Machine-learning estimates, not calculations

surrogate r2SCAN+rVV10 predicts that Be(0001) on SiO2(111) (α-cristobalite structure) (remark: this method failed a lab check: a work of adhesion's change between two substrates) has a separation work of 0.52 J m-2.